Estimates for ideal, clean interfaces

compound, theory, remark, work of separation [J/m2]
orthorhombic HfSi(001)/orthorhombic InBr(010), ML-predicted r2SCAN+rVV10, this method failed a lab check: work of separation, 1